Estimated by a model fitted to DFT

1. monoclinic HfO2, Co atom at an interstitial site paired with a Cu atom at an interstitial site: ML-HSE06 (remark: shallow levels aren't counted) (-1/-2) level measured from the valence band maximum 5.26 eV
2. bixbyite In2O3, Si atom at an interstitial site in charge state 0: ML-r2SCAN diffusion barrier 1.53 eV
3. β-Ga2O3, Ge on Ga's site next to interstitial Na: surrogate HSE06 (remark: shallow levels aren't counted) ε(+2/0) referenced to the valence band edge 4.03 eV
4. cubic Y2O3 in Ia-3, Zn_Y-V_Y pair: ML-predicted HSE06 neutral complex dissociation energy 1.36 eV
5. Si, +4 state of diffusing Hf interstitials, diamond-cubic: estimated r2SCAN migration energy 1.93 eV
6. wurtzite GaN, Sn in place of one Ga atom next to a Ni_i interstitial: ML-estimated HSE06 binding energy (positive if they attract) (Sn_Ga(+1) + Ni_i(+1) → Sn_Ga–Ni_i(+2)) -0.62 eV
7. α-Al2O3, nearest-neighbor pair of a Fe_i interstitial and iron substituting for aluminum: ML-estimated HSE06 binding energy (positive if they attract) (Fe_Al(0) + Fe_i(+1) → Fe_Al–Fe_i(+1)) 1.02 eV
8. 4H-SiC, nearest-neighbor pair of interstitial N and substitutional In on the C sublattice: ML-predicted HSE06 fixed-charge binding energy for In_C(0) + N_i(0) → In_C–N_i(0) 1.02 eV
9. AlAs in F-43m, Cl_As–V_As complex, q = +1, zinc-blende: estimated HSE06 migration energy 2.63 eV
10. zinc-blende GaAs, As_Ga-Cd_Ga pair: ML-HSE06 (remark: shallow levels aren't counted) +1/0 level relative to the VBM 0.77 eV
11. tetragonal ZrO2, +2 state of Cd interstitial: ML-HSE06 migration barrier 1.8 eV
12. zinc-blende GaP, Co(i) in charge state +2: estimated r2SCAN long-range migration barrier 0.72 eV
13. wurtzite AlN in P63mc, Mn on Al's site next to interstitial Al: estimated HSE06 binding energy (attraction positive) for Mn_Al(-1) + Al_i(-1) → Mn_Al–Al_i(-2) 1.34 eV
14. diamond (C), nearest-neighbour configuration of substitutional Hf on the C site and the Cr_i defect: ML-HSE06 binding energy when E_F lies at the conduction band's bottom 1.89 eV
15. sphalerite-type CdTe, I on Te's site next to interstitial H: ML-HSE06 binding energy associated with I_Te(+1) + H_i(+1) → I_Te–H_i(+2) -0.21 eV
16. zinc-blende InP in F-43m, 1NN complex of the C_In substitutional defect with Zr occupying one In site: estimated HSE06 fixed-charge binding energy (q = 0) 0.59 eV
17. ZnTe in F-43m, extra, interstitial copper atom beside germanium replacing a zinc atom: estimated HSE06 association energy for Ge_Zn(0) + Cu_i(+1) → Ge_Zn–Cu_i(+1) 0.36 eV
18. rutile SnO2 in P42/mnm, Ta_Sn substitution beside Mg substituting for Sn: estimated HSE06 (remark: shallow levels aren't counted) 0/-1 thermodynamic level (from VBM) 0.84 eV
19. h-BN in P63/mmc, nearest-neighbor pair of interstitial O and substitutional Mn on the B sublattice: ML-HSE06 (remark: shallow levels aren't counted) ε(-2/-3) referenced to the valence band edge 4.99 eV
20. A-La2O3, Na interstitial beside interstitial H: estimated HSE06 binding energy of the neutral pair 3.7 eV
21. CaF2 in Fm-3m, Ga_Ca-Zn_Ca complex: ML-predicted HSE06 binding energy of the neutral pair 0.41 eV
22. bulk 2H-WS2, complex of Se on the S site and interstitial H: ML-estimated HSE06 binding energy (positive if they attract) (Se_S(0) + H_i(-1) → Se_S–H_i(-1)) 0.06 eV
23. Si2N2O in Cmc21, F on the N sublattice and a single As atom replacing N on neighbouring sites: ML-estimated HSE06 (remark: shallow levels aren't counted) transition level above valence band (0/-2) 5.15 eV
24. low quartz (SiO2), one H atom in an interstitial position in the first coordination shell of Y at a site normally held by Si: ML-predicted HSE06 (remark: shallow levels aren't counted) +2/+1 level relative to the VBM 0.21 eV
25. cuprite Cu2O, Al on Cu's site next to N on O's site: estimated HSE06 binding energy (Fermi level at the conduction band's bottom) 0.26 eV
26. YOF in R-3m, Ti in interstitial configuration with charge +2, rhombohedral: estimated r2SCAN hopping barrier for long-range diffusion 1.76 eV
27. zinc-blende SiGe in F-43m, Al on Ge's site next to B on Ge's site, an ordered alloy: ML-estimated HSE06 neutral binding energy -0.27 eV
28. Sc2O3 in Ia-3, diffusing Sb interstitials, q = +1, bixbyite: ML-predicted r2SCAN migration barrier 1.23 eV
29. wurtzite BeO in P63mc, O vacancy and Zr at a site normally held by Be on neighbouring sites: estimated HSE06 (remark: shallow levels aren't counted) transition level for +4/+2 relative to the VBM 1.98 eV
30. tetragonal SrTiO3 in I4/mcm, Se atom occupying an O site next to a V_Ti vacancy: surrogate HSE06 (remark: shallow levels aren't counted) position of the +2/-2 level above the VBM 1.53 eV
31. HfSiO4 in I41/amd, migration of interstitial platinum, zircon-type, charge +1: ML-predicted r2SCAN rate-limiting migration barrier 0.84 eV
32. germanium, Si-on-Ge substitution and Te at a site normally held by Ge on neighbouring sites: ML-estimated HSE06 complex binding energy with E_F at the conduction band's bottom -0.08 eV